# Machine-learning estimates for real and hypothetical materials

Calculations on SrCaLa2Y2Se8 in P-1 with ML-r2SCAN+rVV10 (remark: without LO-TO splitting) yield an ω_max(Γ) of 217 cm⁻¹. With ML-r2SCAN+rVV10, we obtain for monoclinic AgMo2AsS3 in Pm, #6 (remark: without LO-TO splitting) an ω_max(Γ) of 437 cm⁻¹. With ML-r2SCANh, we obtain for monoclinic Gd8Dy2Sc4O21 in Pm, #6 (remark: without LO-TO splitting) an ω_max(Γ) of 668 cm⁻¹. Calculations on monoclinic Co2Ni3(PO4)2(OH)2 in C2/m, #12 with ML-r2SCAN+U (remark: without LO-TO splitting) yield an ω_max(Γ) of 3167 cm⁻¹.